Neural-network predictions for real and hypothetical materials (not simulated directly):

[ML-r2SCAN with HSE06's shift] amorphous Ta86Ag14 oxide (remark: a learned potential made the glass; this method failed a lab check): estimated Tauc optical gap = 4.40 eV
[ML-r2SCAN with HSE06's shift] non-crystalline Sn23.3In5.2W4.3O67.2 (remark: a learned potential made the glass; this method failed a lab check): estimated Tauc optical gap = 2.96 eV
[ML-r2SCAN with HSE06's shift] non-crystalline germanium-antimony-tellurium (33 at.% Ge, 30 at.% Sb and 37 at.% Te) (remark: a learned potential made the glass; this method failed a lab check): estimated Tauc optical gap = 0.31 eV
[ML-r2SCAN with HSE06's shift] non-crystalline Zn45.8Ta2.4O51.8 (remark: a learned potential made the glass; this method failed a lab check): estimated Tauc optical gap = 2.42 eV
[ML-r2SCAN with HSE06's shift] non-crystalline Si29.1Zn5Mg1.4O64.5 (remark: a learned potential made the glass; this method failed a lab check): estimated Tauc optical gap = 5.52 eV
[ML-r2SCAN with HSE06's shift] non-crystalline Sn12.3W8.2Ga5.7Si5.4O68.5 (remark: a learned potential made the glass; this method failed a lab check): estimated Tauc optical gap = 3.94 eV
[ML-r2SCAN with HSE06's shift] non-crystalline germanium-selenium (2 at.% Ge and 98 at.% Se) (remark: a learned potential made the glass; this method failed a lab check): estimated Tauc optical gap = 1.49 eV
[ML-r2SCAN with HSE06's shift] amorphous Sb27Zr8Se65 (remark: a learned potential made the glass; this method failed a lab check): estimated Tauc optical gap = 1.40 eV